# Predictions of a model fitted to DFT for possibly hypothetical materials (not simulated directly)

| crystal | theory | remark | estimated band gap E_g including band-tail states [eV] |
|---|---|---|---|
| non-crystalline Al$_{37.2}$Ti$_{3.2}$O$_{54.2}$N$_{5.4}$ | ML-HSE | a learned potential made the glass | 3.93 |
| amorphous Y65N20Ge15 oxide | ML-HSE | a learned potential made the glass | 4.53 |